Estimates, from a fitted model

For each compound: ML-estimated average atomic volume [Å³ per atom]; ML-estimated modulus of compression [GPa]; ML-estimated Young's modulus [GPa]; ML-estimated enthalpy of formation [eV/atom]
H8Se5N2: 14.61, 13.4, 15.9, -0.17
Ga2Hg2O5: 13.13, 114, 94, -1.38
Rb2CoH4Cl4O2 [P4_2/mnm]: 18.19, 19.3, 23.6, -1.42
Fe6Si6Co: 11.43, 197, 288, -0.36
CsCrO2 [R-3m]: 16.34, 79, 105, -2.06
Gd2WO6: 13.19, 142, 162, -3.23
CdCs2O5N2H5 [Cc]: 13.98, 21.6, 24.3, -0.91
Mn17Ga3Sn6 [P31m]: 15.95, 68, 120, -0.11